Surrogate-model predictions

When the nearest-neighbour configuration of one F atom in an interstitial position and Mg at a site normally held by In in CuAu-type InGaAs2 (an ordered alloy) is calculated with ML-estimated HSE06 (remark: shallow levels aren't counted), the 0/-2 level relative to the VBM is 0.51 eV.

We ran ML-predicted HSE06 on interstitial C paired with interstitial vanadium in Si and found that its association energy (Fermi level in the middle of the gap, isolated defects minus complex) is 2.08 eV.

We ran estimated HSE06 on Mo on Hf's site next to a vacancy of O in baddeleyite-type HfO2 and found that its Fermi-level-dependent binding energy at mid-gap is -0.14 eV.

When a F atom occupying an O site paired with a Sn_Al substitution in θ-Al2O3 is calculated with estimated HSE06 (remark: shallow levels aren't counted), the 0/-2 charge-state transition energy above the VBM is 6.15 eV.

When a complex of a W_Hf substitution and a V_Hf vacancy in Hf0.5Zr0.5O2 in hafnia's polar orthorhombic form, with Hf and Zr in alternate (001) planes is calculated with estimated HSE06, the binding energy associated with W_Hf(-1) + v_Hf(-4) → W_Hf–v_Hf(-5) is -0.36 eV.

When B on Y's site next to F on O's site in C-type Y2O3 is calculated with ML-estimated HSE06, the complex binding energy for total charge -1 is 1.38 eV.

We ran ML-HSE06 on an extra, interstitial beryllium atom beside a magnesium atom occupying a germanium site in quartz-type GeO2 (remark: shallow levels aren't counted) and found that its transition level above valence band (+1/0) is 1.91 eV.

When the Sn-on-Ca substitution in the first coordination shell of one Ga atom in place of a host Ca atom in fluorite CaF2 is calculated with ML-predicted HSE06 (remark: shallow levels aren't counted), the CBM-referenced depth of ε(+1/-1) is 2.4 eV.

When the interstitial Sn atom in charge state +4 in Si2N2O [Cmc21] (orthorhombic) is calculated with ML-r2SCAN, the diffusion barrier is 1.53 eV.

We ran surrogate HSE06 on Be on the Ga sublattice and Y on the Ga sublattice side by side in wurtzite GaN and found that its binding energy (positive if they attract) (between neutral defects) is 0.36 eV.

We ran ML-predicted r2SCAN on As(i) [+5] in ZrSiO4 [I41/amd] (zircon-type) and found that its hopping barrier for long-range diffusion is 1.62 eV.

We ran ML-r2SCAN on Hf in interstitial configuration in the +4 charge state in rhombohedral YOF and found that its migration enthalpy is 2.14 eV.

When the Si_O-Na_i pair in hexagonal La2O3 is calculated with surrogate HSE06 (remark: shallow levels aren't counted), the transition level for +1/0 relative to the VBM is 3.3 eV.

We ran estimated HSE06 on an extra Cr atom between lattice sites and the Cl interstitial side by side in tetragonal SrTiO3 and found that its energy gain upon Cl_i(0) + Cr_i(+2) → Cl_i–Cr_i(+2) is 0.26 eV.

We ran ML-predicted r2SCAN on Ca_Zr + V_Zr complex in ZrN (rock-salt) and found that its migration barrier is 3.62 eV.

When O on Si's site next to interstitial Li in 3C-SiC [F-43m] is calculated with ML-estimated HSE06, the binding energy (positive if they attract) (O_Si(0) + Li_i(+1) → O_Si–Li_i(+1)) is 1.14 eV.

We ran ML-estimated HSE06 on a complex of germanium replacing a tungsten atom and substitutional lithium on the tungsten sublattice in 2H-WSe2 (remark: shallow levels aren't counted) and found that its -2/-3 thermodynamic level (from VBM) is 1.16 eV.

We ran estimated HSE06 on interstitial Mo diffusion in Sc2O3 [Ia-3] (bixbyite, charge +6) and found that its migration barrier is 2.54 eV.

We ran ML-HSE06 on vacancy-assisted W on C sites (with V_C) in charge state 0 in diamond and found that its migration barrier is 8.82 eV.

When the 1NN complex of a vacant Cd site with N occupying one Te site in cubic CdTe is calculated with surrogate HSE06 (remark: shallow levels aren't counted), the ε(-1/-2) − E_V is 0.92 eV.

When P migration by the interstitial mechanism in Ga2O3 [C2/m] (β-phase, charge -1) is calculated with surrogate r2SCAN, the diffusion barrier is 1.02 eV.

When Sc in place of one Ga atom beside Mg in place of one Ga atom in InGaZnO4 [P2/m] (an ordered alloy) is calculated with ML-estimated HSE06 (remark: shallow levels aren't counted), the ε(+1/0) above the valence band maximum is 0.11 eV.

We ran ML-HSE06 on one K atom in place of a host Ti atom immediately neighbouring Ga at a site normally held by Ti in anatase TiO2 (remark: shallow levels aren't counted) and found that its transition level above valence band (0/-1) is 1.25 eV.

When the Ta_Zn-Ti_Zn complex in wurtzite ZnO is calculated with estimated HSE06, the energy gain upon Ta_Zn(+1) + Ti_Zn(+1) → Ta_Zn–Ti_Zn(+2) is -0.33 eV.